Estimates from a network trained on simulations for materials that may not exist:

| Crystal | Symmetry | System | Functional | Remark | Result |
|---|---|---|---|---|---|
| AuCu deposited on Si(110), with interfacial Pt | - | - | ML-r2SCAN | - | interfacial energy 0.22 J/m^2 |
| Co₂Ge₃Te₃ | R-3 | Te-site Sn (Sn_Te), under the most favorable growth conditions for the defect | ML-r2SCAN with HSE06 band edges | further charges may be stable | defect formation energy at mid-gap 0.81 eV |